Estimates, from a fitted model

# ML-estimated average atomic volume [Å³]; ML-estimated α_L [10⁻⁶/K]
C8H5YS5 | 15.43, 22.2
YbSr3Bi3O9 | 16.74, 10.4
Ba7In2S6F8 | 22.4, 16.7
HoFeAl4Ge2 | 17.93, 11.6
Cs2GeSe3 | 37.7, 27.9
GdH2Pd2 | 12.35, 13.2
Si10H7O | 16.05, 15.0
Ba3GeSe5 | 30.9, 14.6
CuTe4Au | 26.3, 14.5
Gd8Ga16Si30 | 19.33, 10.2
Na4PdO4 | 13.39, 23.9
K0.5Cs0.5Cl | 34.9, 40.4
CrSeBr | 23.5, 18.2
Si0.03Ge0.97Ir (Pnma) | 15.30, 12.0
LuGe3H6O9 | 10.74, 13.4
SrBi2O4 (Pnma) | 18.08, 17.2